Surrogate-model predictions for possibly hypothetical materials (not first-principles results)

Cd₃Ta deposited on a-Al₂O₃ by ML-DFT-r2SCAN (remark: a learned potential made the glass; this method failed a lab check) → gate electrode EWF 3.84 eV
Hg0.5Cd0.5Te/Zn0.3125Cd0.6875Te on Cd0.875Mg0.125Se(110) by ML-HSE06 + SOC (remark: this method failed a lab check) → valence band offset ΔEv (positive if lower in Zn₀.₃₁₂₅Cd₀.₆₈₇₅Te) 0.35 eV
CoCu2Ag12GeTe4Se18 (Imm2) by ML-DFT-r2SCAN → estimated band gap Eg 0.00 eV
Mo3Co on amorphous HfSiO4 by ML-DFT-r2SCAN (remark: a learned potential made the glass) → work per unit area to separate the interface without relaxation 1.73 J m-2
Si2H3CuN4S (P21/c) by ML-DFT-HSE06 → estimated band gap Eg 3.92 eV
Ni2AlTaO6 (P21/c) by ML-DFT-r2SCAN → estimated band gap Eg 2.49 eV
AsBaKO₄ (Pnma), (301) facet, from the bulk band edges by ML-DFT-HSE06 → ionisation energy 7.36 eV
Hg0.3125Mg0.6875Se/CdSe on InAs(110) by ML-HSE06 + SOC (remark: this method failed a lab check) → valence band offset ΔEv (positive if lower in CdSe) -0.22 eV
TiN(001) on Ta3N5(011) (pseudobrookite structure) by ML-r²SCAN+rVV10 with HSE06 band edges → Schottky barrier Φn -0.01 eV
ZnAlON (P3m1) by ML-r²SCAN+rVV10 → estimated band gap Eg 2.60 eV
Zr-Ru-Pt compound ZrRuPt₂ (P4/mmm), (110) facet by ML-RPBE → S adsorption energy (RPBE) -2.35 eV
KO₁₃P₄V (P2₁2₁2₁) by ML-DFT-r2SCAN → heat of formation -2.35 eV/atom